Surrogate-model predictions:

Within ML-DFT-HSE06, ZnGa₂HfS₆ (P-31m) is found to have a predicted energy band gap of 1.8 eV.
CdInAlO₄ (Cmcm) was studied in ML-DFT-HSE06, where its predicted energy band gap equals 2.9 eV.
Cs₂BaSnGePb₂ (Pnma) was studied in ML-G0W0 with spin-orbit coupling, where its predicted energy band gap equals 1.4 eV.
C₁₃H₁₃F₃OS (I-4) was studied in ML-DFT-HSE06, where its predicted energy band gap equals 5.0 eV.
Within ML-DD-r2SCANH with spin-orbit coupling, Pa4Al2InGaS14 (Pna21) is found to have a predicted energy band gap of 1.5 eV.
Within ML-DFT-HSE06, C₁₀H₈CrN₄O₂ (P-1) is found to have a predicted energy band gap of 2.9 eV.
Within ML-HSE06 with spin-orbit coupling, Y2InAs (Cmcm) is found to have a predicted energy band gap of 0.0 eV.
CsAgHfTe₃ (C2/c) was studied in ML-DD-RSH-CAM with spin-orbit coupling, where its predicted energy band gap equals 1.0 eV.
Within ML-DFT-HSE06, C₉H₁₃TiO₁₀ (P-1) is found to have a predicted energy band gap of 2.8 eV.
TlLaTe₂ (P2₁/m) was studied in ML-DFT-HSE06, where its predicted energy band gap equals 1.6 eV.
Within ML-DFT-HSE06, Sr₂CoO₃ (C2/c) is found to have a predicted energy band gap of 3.7 eV.
Zn₁₅SnS₁₆ (I-43m) was studied in ML-DFT-HSE06, where its predicted energy band gap equals 1.8 eV.
Within ML-DFT-HSE06, Zr₆CN₂ (C2/m) is found to have a predicted energy band gap of 0.0 eV.
C11H14N2OS (P-1) was studied in ML-DFT-HSE06, where its predicted energy band gap equals 4.0 eV.
Y6Ho4Co10C15 (P-4m2) was studied in ML-DFT-HSE06 (remark: 4f levels left out), where its predicted energy band gap equals 0.0 eV.
Within ML-DD-r2SCANH with spin-orbit coupling, Rb3Eu(PO4)2 (P-3m1) is found to have a predicted energy band gap of 4.7 eV.